Task: estimate the ML-r2SCAN meta-GGA result for Ag3GaZn7 (P3m1).
Answer: ρλ product along the least favorable axis 13 ×10⁻¹⁶ Ω m²